ML estimates for real and hypothetical materials (not simulated directly)

When Hf at the Y position in RbYS2 in R-3m, rhombohedral is calculated with ML-r2SCAN+rVV10 with HSE06 band edges (remark: further charges may be stable), the charge-state transition level (0/-) under the CBM is 0.01 eV.
When Ag vacancy in BaPuAgSe3 in Cmcm is calculated with ML-r2SCAN+rVV10 with HSE06 band edges (remark: further charges may be stable), the charge-state transition level (0/-) under the CBM is 1.49 eV.
We ran ML-HSE06 on Pt at the Mg position in Cu2MgSiTe3Se in Cm, monoclinic (remark: further charges may be stable) and found that its charge-state transition level (0/-) under the CBM is 0.80 eV.
When Pt at the Mg position in RuSbMg in P2_1/c, monoclinic is calculated with ML-HSE06 (remark: further charges may be stable), the charge-state transition level (0/-) under the CBM is 0.42 eV.